# Surrogate-model predictions for known or invented materials (not calculations)

Q: What does ML-r2SCAN meta-GGA give for the (10-1) surface plane of CrCs₂F₈ [#2]?
A: The ionization potential is 7.84 eV.

Task: estimate the ML-r2SCAN with HSE06 band edges result for an In_Na center in sodium indate [#166] (remark: further charges may be stable).
Answer: transition level above valence band (+1/0) 3.40 eV

Q: What does ML-r2SCAN meta-GGA give for the (110) surface plane of scheelite-type rubidium perrhenate (from the bulk band edges)?
A: The ionization potential is 8.01 eV.

Task: estimate the ML model of the study of adsorption in HSE06 (starting from r2SCAN's structures) result for the (101) surface of TiCu [Pnma].
Answer: adsorption energy of H by HSE06 -1.04 eV

Task: estimate the ML-r2SCAN meta-GGA result for the GaAs(100)/PtGe interface.
Answer: interface energy 0.78 J/m²

Task: estimate the ML-HSE06 hybrid DFT result for AgGeSiP₃ [#9].
Answer: estimated band gap 0.53 eV

Task: estimate the ML-r2SCAN+rVV10 result for melt-quenched amorphous Si₂₃.₆Y₁₀Zn₂.₁O₆₄.₃ (remark: a learned potential made the glass).
Answer: Young's modulus 79 GPa

Q: What does ML-r2SCAN+U give for chromium tantalate [#65] (remark: without LO-TO splitting)?
A: The top optical phonon is 842 cm⁻¹.

Task: estimate the ML-r2SCAN+rVV10 with HSE06 band edges result for Pb(001) bonded to LaScO₃(100).
Answer: electron barrier 2.38 eV

Task: estimate the ML-r2SCAN with HSE06 band edges result for the Si(110)/Co interface (remark: this method failed a lab check).
Answer: electron barrier 0.58 eV

Task: estimate the ML-r2SCAN meta-GGA result for Ca9Al2P3N5 [P4/mbm].
Answer: static permittivity 20.5

Q: What does ML-r2SCAN meta-GGA give for SmIrSb [Pnma]?
A: The plasma frequency is 3.48 eV.

Q: What does ML-r2SCAN meta-GGA give for PtCa₄S₆ [#167]?
A: The mean linear thermal expansion at 300 K is 15.3 ppm/K.

Q: What does ML-r2SCAN meta-GGA give for Zn2CuMo3Pt6 [P4/mmm]?
A: The estimated band gap is 0.00 eV.

Task: estimate the ML-r2SCAN meta-GGA result for the (100) surface of CoGeS4 [P-1].
Answer: ionization potential 5.86 eV

Q: What does ML-r2SCAN meta-GGA give for rubidium hexafluoroantimonate [#148]?
A: The estimated band gap is 6.31 eV.

Q: What does ML-r2SCAN meta-GGA give for VSrNaO₄ [#63]?
A: The static permittivity is 11.3.

Q: What does ML-r2SCAN meta-GGA give for Cu₂In₃Te₂S₂ [#156]?
A: The bulk modulus is 44.1 GPa.

Q: What does ML-HSE06 hybrid DFT give for CdLi₃Cs₃Cl₈ [#166]?
A: The estimated band gap is 5.44 eV.

Q: What does ML-r2SCAN meta-GGA give for Cr₂ScCaO₈ [#119]?
A: The shear modulus is 42.9 GPa.

Task: estimate the ML-r2SCAN+rVV10 with HSE06 band edges result for Pm-3m KZnF3(100) on R-3m Bi2Te2Se(0001).
Answer: valence offset (film less substrate) -2.38 eV

Q: What does ML-r2SCAN meta-GGA give for Mg3W on amorphous HfO2 with 7 O/nm² between them (remark: a learned potential made the glass; this method failed a lab check)?
A: The effective work function is 3.38 eV.

Task: estimate the ML-HSE06 hybrid DFT result for a Be_B center in Tm₃B₅O₁₂ [#53] (remark: further charges may be stable; 4f levels left out).
Answer: transition level above valence band (0/-1) 0.79 eV

Task: estimate the ML-r2SCAN+rVV10 with HSE06 band edges result for cubic MgAl₂O₄(100) covered by cubic Rb₂PtCl₆(111).
Answer: valence offset (film less substrate) 0.34 eV

Task: estimate the ML-r2SCAN meta-GGA result for NbPtSi on GaP(110).
Answer: interface energy 1.23 J/m²

Q: What does ML-r2SCAN with hybrid band edges give for the a-Ga₀.₆Ti₀.₄O₁.₇–GaN interface (remark: a learned potential made the glass; this method failed a lab check)?
A: The electron barrier is 1.17 eV.

Task: estimate the ML-r2SCAN meta-GGA result for Bi₇V₁₈Mg₅NdP₃ [#210].
Answer: resistivity at 300 K 174 μΩ cm

Task: estimate the ML model of the study of a defect (r2SCAN+rVV10, against HSE06's band edges, with one trapped carrier's self-interaction removed) result for a Sn_Ga center in Al₃GaSb₄ [#215] (remark: further charges may be stable).
Answer: defect's formation energy in mid-gap, under the growth that favours it 0.32 eV

Task: estimate the ML-HSE06 hybrid DFT result for melt-quenched amorphous GaGeAsSeS (atomic ratio Ga:Ge:As:Se:S = 25:22:16:19:18) (remark: a learned potential made the glass).
Answer: estimated gap without tail states 2.04 eV

Task: estimate the ML-r2SCAN with HSE06 band edges result for the InAlAs₂(110)/YCu₂ interface (remark: this method failed a lab check).
Answer: electron barrier 0.31 eV

Q: What does ML-r2SCAN+rVV10 with HSE06 band edges give for a Li_Mg center in Hg₃MgSe₄ [#215] (remark: further charges may be stable)?
A: The transition level above valence band (+1/0) is 0.03 eV.

Q: What does ML-r2SCANh give for K₂Se₂O₇ [#15]?
A: The static permittivity is 5.80.